ML-r²SCAN+rVV10 gives triclinic Al2InP18Pd (P-1, no. 2) (remark: without LO-TO splitting) a highest Γ-point phonon frequency of 490 cm^-1.